A fitted model's guesses for known or invented materials (not calculations):

ML-r²SCAN predicts that amorphous SiO₂/HfO₂ with a mixed-oxide dipole layer (50% Gd, 50% Nb, 10.9×10¹⁴ cations/cm²) (remark: a learned potential made the glass; this method failed a lab check; the HfO2 is largely crystalline) has a ΔVth of -0.208 V.